ML estimates for known or invented materials (not first-principles results).

| crystal | space group | functional | reflectivity (650 nm) [%] |
|---|---|---|---|
| Ag2 Mo3 N4 Sr5 | C2/m | ML-r2SCAN+rVV10 | 45.1 |